At the ML-r²SCAN level, actinium dihydride in Fm3̄m, #225 shows a hydrostatic bulk modulus of 59 GPa.
According to ML-r²SCAN, Ce2Co5B2 in P63/mmc has a hydrostatic bulk modulus of 166 GPa.
At the ML-r²SCAN level, V₂USi₂ in I4/mmm, #139 shows a hydrostatic bulk modulus of 124 GPa.
According to ML-r²SCAN, Rh₆Co₄MgLa₃ in F4̄3m, #216 has a hydrostatic bulk modulus of 125 GPa.
At the ML-r²SCAN level, GaCr2Te4 in Fd-3m shows a hydrostatic bulk modulus of 53 GPa.
At the ML-r²SCAN level, Ga₂PdCe₂ in C2/m, #12 shows a hydrostatic bulk modulus of 61 GPa.
According to ML-r²SCAN, Cd₂Zn₂Al₂Y₃ in Pm3̄m, #221 has a hydrostatic bulk modulus of 70 GPa.
At the ML-r²SCAN level, NiRh5Si4 in P4/mmm shows a hydrostatic bulk modulus of 241 GPa.
At the ML-r²SCAN level, Hf₃Ge₄As₂Sb₂ in I4̄2m, #121 shows a hydrostatic bulk modulus of 103 GPa.
According to ML-r²SCAN, Rh₄TiCa₃ in P4/mmm, #123 has a hydrostatic bulk modulus of 92 GPa.
At the ML-r2SCAN+U level, SeIrO4 in I41md shows a hydrostatic bulk modulus of 185 GPa.
According to ML-r²SCAN, Ir₂Zr₄N in Fd3̄m, #227 has a hydrostatic bulk modulus of 197 GPa.
At the ML-r²SCAN level, Nb₂Sc₃BO₁₁ in R3̄m, #166 shows a hydrostatic bulk modulus of 196 GPa.
At the ML-r2SCAN+rVV10 level, Ir₈I₈N₄S in P1̄, #2 shows a hydrostatic bulk modulus of 38 GPa.
At the ML-r²SCAN level, Ir₃RhTi₄ in I4/mmm, #139 shows a hydrostatic bulk modulus of 234 GPa.
According to ML-r²SCAN, ZrHfP in P6̄2m, #189 has a hydrostatic bulk modulus of 154 GPa.